Estimated by a model fitted to DFT

CsCl-type NdHg(100) on TiSi₂(021) [Cmcm] was studied in estimated r2SCAN+rVV10, where its work per unit area to separate the interface into two free surfaces equals 2.76 J/m^2.
Within estimated r2SCAN+rVV10, monoclinic Ir₄Si₅(001) on orthorhombic MoO₃(100) (remark: this method failed a lab check: work of separation) is found to have a work per unit area to separate the interface into two free surfaces of 1.97 J/m^2.
Within estimated r2SCAN+rVV10, TiSi₂(010) [Fddd] on tetragonal TiAl₃(112) is found to have a work per unit area to separate the interface into two free surfaces of 2.85 J/m^2.
Within estimated r2SCAN+rVV10, AlB2-type YbSi₂(10-11) on tetragonal TiAlN₂(110) [rock salt (100)] is found to have a work per unit area to separate the interface into two free surfaces of 1.12 J/m^2.
hexagonal Pr(0001) on cubic ZrRh₃(110) was studied in estimated r2SCAN+rVV10, where its work per unit area to separate the interface into two free surfaces equals 3.95 J/m^2.
Within estimated r2SCAN+rVV10, Fm-3m LaSb(100) on Im-3m W(110) is found to have a work per unit area to separate the interface into two free surfaces of 2.36 J/m^2.
Within estimated r2SCAN+rVV10, α-Ga(001) on hexagonal Co(0001) is found to have a work per unit area to separate the interface into two free surfaces of 3 J/m^2.
M'-GdTaO₄(001) on cubic LaAlO₃(100) was studied in estimated r2SCAN+rVV10, where its work per unit area to separate the interface into two free surfaces equals 2.4 J/m^2.
face-centered cubic Ni(110) on tetragonal RuIn₃(101) was studied in estimated r2SCAN+rVV10 (remark: this method failed a lab check: work of separation), where its work per unit area to separate the interface into two free surfaces equals 3.1 J/m^2.
Within estimated r2SCAN+rVV10, the Mo₂C(110)/Pd(111) interface (remark: this method has passed no lab check, and failed one on pairs that react) is found to have a reversible work per unit area to separate the interface into two free surfaces of 4.21 J/m^2.
cubic Nb₃Sn(110) on cubic C(110) was studied in estimated r2SCAN+rVV10 (remark: this method failed a lab check: work of separation), where its work per unit area to separate the interface into two free surfaces equals 5.15 J/m^2.
trigonal Ti₂O(10-10) on half-Heusler YPtSb(100) was studied in estimated r2SCAN+rVV10 (remark: this method failed a lab check: work of separation), where its work per unit area to separate the interface into two free surfaces equals 3.19 J/m^2.
Pm-3m NdCd(111) on P63/mmc Nb4AlC3(0001) was studied in estimated r2SCAN+rVV10, where its work per unit area to separate the interface into two free surfaces equals 3.06 J/m^2.
rhombohedral YOF(0001) on orthorhombic BaPdS₂(110) was studied in estimated r2SCAN+rVV10, where its work per unit area to separate the interface into two free surfaces equals 0.3 J/m^2.
Within estimated r2SCAN+rVV10, P63/mmc Ti2InN(0001) on P-3m1 Ti2O(01-11) is found to have a work per unit area to separate the interface into two free surfaces of 3.89 J/m^2.
Within estimated r2SCAN+rVV10, P6/mmm TiB2(0001) on Pnma BaI2(001) (remark: this method failed a lab check: work of separation) is found to have a work per unit area to separate the interface into two free surfaces of 1.2 J/m^2.